# Approximate values from a learned model for real and hypothetical materials (not simulated directly)

AlScLa (Cmcm, orthorhombic) / ML-DFT (r2SCAN) / plasma frequency 2.92 eV
WSnHfSe₆ (P1, triclinic) / ML-r²SCAN+rVV10 / plasma frequency 0.79 eV
Ho3Ru4Si12 (Cmce) / ML-DFT (r2SCAN) / plasma frequency 1.77 eV
BaLi8CaC8 (Amm2) / ML-DFT (r2SCAN) / plasma energy in r2SCAN 2.27 eV
Ru₅FeNb₄ (C2/m, monoclinic) / ML-DFT (r2SCAN) / plasma frequency 2.93 eV
PbPt₂Sr₈ (C2/m, monoclinic) / ML-DFT (r2SCAN) / plasma frequency 1.86 eV
In₄Pd₁₇S₄ (I4/m, tetragonal) / ML-DFT (r2SCAN) / plasma frequency 2.62 eV
Ag₇Ti₅Se₁₀S₂ (Cmce, orthorhombic) / ML-DFT (r2SCAN) / plasma frequency 1.07 eV
Cu₂Mg₄La (Cmmm, orthorhombic) / ML-DFT (r2SCAN) / plasma frequency 5.47 eV
AlMg₈As₂ (Immm, orthorhombic) / ML-DFT (r2SCAN) / plasma frequency 4.35 eV
Ir₅Ru₂Ni₂ (P1̄, triclinic) / ML-DFT (r2SCAN) / plasma frequency 4.25 eV
Ba3Ag (P4/mmm) / ML-DFT (r2SCAN) / plasma frequency 2.68 eV
Al₂UHfB₂ (P6/mmm, hexagonal) / ML-r²SCAN, from the Fermi surface / mean plasma frequency 3.02 eV
CoNi₃ (Pmmm, orthorhombic) / ML-DFT (r2SCAN) / plasma frequency 6.73 eV
Ca6Ni16Sn5Au3 (R3m) / ML-DFT (r2SCAN) / plasma frequency 2.62 eV
GeSb₄Se₄ (P3̄m1, trigonal) / ML-DFT (r2SCAN) / plasma frequency 0.71 eV
Co₁₂Pr₂P₇ (P6̄, hexagonal) / ML-DFT (r2SCAN) / plasma frequency 1.48 eV
Si3Hf (P-6m2) / ML-DFT (r2SCAN) / plasma frequency 5.13 eV
AlV7InFeCu (Pmm2) / ML-DFT (r2SCAN) / plasma frequency 1.95 eV
Rh2Al3 (P-3m1) / ML-DFT (r2SCAN) / plasma energy in r2SCAN 5.89 eV
AuAg₂F (P4/mmm, tetragonal) / ML-DFT (r2SCAN) / plasma frequency 5.64 eV
Sr₃PtGe₄ (P4/mmm, tetragonal) / ML-DFT (r2SCAN) / plasma frequency 3.36 eV
Ti5Zn2Al (I4/mmm) / ML-DFT (r2SCAN) / plasma frequency 2.85 eV
V₄Nb₂GeN₄ (Cmcm, orthorhombic) / ML-DFT (r2SCAN) / plasma frequency 2.64 eV